Estimates, from a fitted model

# ML-estimated room-temperature thermal conductivity [W/(m K)]; ML-estimated Debye temperature [kelvin]; ML-estimated bulk modulus [GPa]; ML-estimated maximum zone-centre phonon frequency [cm^-1]
CrAuTe₂: 1.15 145 51 237
BaS₃Sn [P6₃/mmc]: 0.92 263 51 347
Mg₆SeS₅: 3.65 492 72 326
HfPtSb: 5.01 223 148 192
PtSe₁.₈₄S₀.₁₆: 3.89 211 52 277
Tl₃SbO₃: 0.82 136 23.9 567
Sn₂Os [Pnnm]: 16.0 289 138 221
MgSnAsP: 4.65 296 58 351
KCaF3: 4.44 419 50 376
Yb3Ga5O12: 5.9 507 179 772
CaMg₅Sb₄: 2.30 266 38.8 254
BaAg₂MnSe₄: 1.40 167 42.0 240
YAgSeO: 1.73 269 80 459
Ca₀.₅Sr₀.₅N: 3.20 355 55 981
TiTlNi [F4̄3m]: 4.03 279 117 236
KY(WSe4)2: 1.24 154 24.7 325